Surrogate-model predictions

ML-estimated HSE06 run on HZO (HfZrO4) (space group Pc), carbon-lanthanum pair (C_Zr–La_Hf), ordered mixed crystal (remark: shallow levels aren't counted) finished: transition level ε(0/-1) measured down from the CBM = 4.42 eV
ML-estimated HSE06 run on anatase titanium dioxide (space group I41/amd), boron-niobium pair (B_Ti–Nb_Ti) (remark: shallow levels aren't counted) finished: transition level ε(+2/+1) measured down from the CBM = 3.01 eV
ML-estimated HSE06 run on wurtzite AlN (space group P63mc), Ga on Al's site next to Nb on Al's site (remark: shallow levels aren't counted) finished: transition level ε(+2/+1) measured down from the CBM = 2.59 eV
ML-estimated HSE06 run on β-Si3N4 (space group P63/m), In on Si's site next to P on Si's site (remark: shallow levels aren't counted) finished: transition level ε(-2/-4) measured down from the CBM = 0.24 eV
estimated HSE06 run on zincblende boron nitride, titanium-yttrium pair (Ti_B–Y_B) (remark: shallow levels aren't counted) finished: transition level ε(+2/+1) measured down from the CBM = 5.78 eV
ML-predicted HSE06 run on monoclinic hafnium oxide, barium-silicon pair (Ba_Hf–Si_O) (remark: shallow levels aren't counted) finished: transition level ε(+6/+4) measured down from the CBM = 5.04 eV
surrogate HSE06 run on bixbyite indium oxide, nitrogen-copper pair (N_O–Cu_i) (remark: shallow levels aren't counted) finished: transition level ε(+6/+4) measured down from the CBM = 2.18 eV
ML-predicted HSE06 run on argutite (germanium dioxide), gallium-sodium pair (Ga_Ge–Na_Ge) (remark: shallow levels aren't counted) finished: transition level ε(+1/0) measured down from the CBM = 3.31 eV
ML-HSE06 run on 2H-molybdenum disulfide (space group P63/mmc), phosphorus-chlorine pair (P_Mo–Cl_i) (remark: shallow levels aren't counted) finished: transition level ε(0/-1) measured down from the CBM = 0.06 eV
ML-estimated HSE06 run on cubic Y2O3 (space group Ia-3), Na on Y's site next to interstitial Cl (remark: shallow levels aren't counted) finished: transition level ε(+1/0) measured down from the CBM = 4.83 eV
ML-HSE06 run on zincblende zinc selenide (space group F-43m), tungsten-vacancy pair (W_Zn–V_Se) (remark: shallow levels aren't counted) finished: transition level ε(0/-1) measured down from the CBM = 0.33 eV
estimated HSE06 run on hexagonal La2O3 (space group P-3m1), vacancy of O next to interstitial vanadium (V, which isn't a vacancy) (remark: shallow levels aren't counted) finished: transition level ε(-1/-2) measured down from the CBM = 0.46 eV
ML-predicted HSE06 run on 4H-silicon carbide, calcium-zinc pair (Ca_Si–Zn_C) (remark: shallow levels aren't counted) finished: transition level ε(+2/+1) measured down from the CBM = 2.9 eV
ML-predicted HSE06 run on monoclinic ZrO2 (space group P21/c), C on O's site next to a vacancy of Zr (remark: shallow levels aren't counted) finished: transition level ε(+4/+2) measured down from the CBM = 3.13 eV
ML-HSE06 run on IGZO (InGaZnO4) (space group P2/m), beryllium-rhenium pair (Be_Zn–Re_Ga), ordered mixed crystal (remark: shallow levels aren't counted) finished: transition level ε(+2/+1) measured down from the CBM = 0.65 eV
ML-estimated HSE06 run on cubic diamond (carbon), sulfur-lithium pair (S_C–Li_i) (remark: shallow levels aren't counted) finished: transition level ε(+1/0) measured down from the CBM = 1.71 eV
ML-predicted HSE06 run on alpha-quartz silica (space group P3221), phosphorus-tin pair (P_O–Sn_Si) (remark: shallow levels aren't counted) finished: transition level ε(+1/0) measured down from the CBM = 4.81 eV
ML-estimated HSE06 run on ZB gallium arsenide, tungsten-zinc pair (W_Ga–Zn_Ga) (remark: shallow levels aren't counted) finished: transition level ε(+2/+1) measured down from the CBM = 0.93 eV